Approximate values: calculated results with some random noise added.

Estimated band offset CBM(HfO₂) − CBM(InGaP₂) for a t-HfO₂ (001)/tetragonal InGaP₂ (001) [zincblende (100)] heterostructure (approximate r²SCAN+rVV10 with HSE06 band edges): 0.4 eV.
At the approximate PBE0 level, the association energy ((F_O-S_O)[1+] from F_O[1+] + S_O[0], > 0 is attractive) for F on O's site next to S on O's site in monoclinic HfO2 (P21/c) (remark: a level of F_O–S_O may be missing) is about 0.89 eV.
Question: For 1L-PtSTe/1L-MoSSe, what is the band offset CBM(PtSTe) − CBM(MoSSe) in approximate r²SCAN+rVV10 with HSE06 band edges? Answer: about -0.2 eV.
The approximate r2SCAN meta-GGA functional places the change in the band offsets of GaAs relative to Ge for substitutional Se on the Ge site at the GaAs/Ge(110) interface (1.46·10¹⁴ at./cm²) at about 0.40 eV.
For the hole injection barrier of the tetragonal MoO₂ (100)/tetragonal Ba₂ZrO₄ (110) interface (remark: this method failed a lab check: a barrier's change between two metals on one substrate), approximate r²SCAN+rVV10 with HSE06 band edges yields about 1.7 eV.
We consider ML GaTe supported on Pt (111) (remark: this method failed a lab check: a barrier's change between two contacts, against spectra), for which the approximate r²SCAN+rVV10 with HSE06 band edges hole injection barrier is about 1.0 eV.
Here the energy at the top of the highest solute-atom jump for the Se–vacancy pair moving on the Si sublattice in hexagonal CSi (P6₃mc, 4H, 1+ charge state, unpaired electrons: 1) is given by approximate HSE06 hybrid DFT as 6.6 eV.
Applied to sample 1 of the Si/amorphous Ti₀.₅₀Si₀.₅₀ junction with Si replaced by As at site 9 of the film (neighbour shell of 6 Ti and 3 Si), approximate r²SCAN (Ansatz, unrelaxed, k points: 2) gives the ΔΦBn as 0.0 eV.
Density functional theory with approximate r²SCAN (VASP, relaxed, k points: 4, spin orbit: False) puts the segregation energy E_seg from the bulk for the Sb_Si defect coordinated to 1 Ni and 3 Si at site 1 in plane 1 of Si/a-Ni₀.₅₀Si₀.₅₀ junction sample 4 at -1.0 eV.
The approximate HSE06 hybrid DFT data give the association energy (neutral pair from neutral constituents, > 0 is attractive) for the vacancy–H complex (V_Zn–Hᵢ) in monoclinic GaInO₄Zn (P2/m, ordered alloy) (remark: the host may rearrange around v_Zn(0)) as 3.78 eV.
Note on Pb_Ge or Pb_Si at the Ge/Si₀.₂₅Ge₀.₇₅(001) heterointerface (1.59·10¹⁴ at./cm²) (remark: the alloy is an ordered stand-in): interfacial segregation energy relative to bulk Si₀.₂₅Ge₀.₇₅ with approximate r2SCAN meta-GGA is 0.0 eV.
For Cu migration by the vacancy mechanism in Au (Fm-3m, fcc, on Au's site, paired with a vacancy of Au), we find the approximate r2SCAN meta-GGA energy required to form a vacancy to be 0.24 eV.
